CuCo₂SnO₅ (space group #12) | ML-r²SCAN+U, with HSE06's ε∞ | εs: 10.2
Y₂S₃O₁₂ (space group #32) | ML-DFT (r2SCAN) | εs: 6.43
Fr₃RbPt₂Cl₁₂ (space group #225) | ML-r²SCAN and r²SCAN+rVV10 | εs: 5.06
LiV₃O₈ (space group #11) | ML-DFT (r2SCAN) | εs: 22.9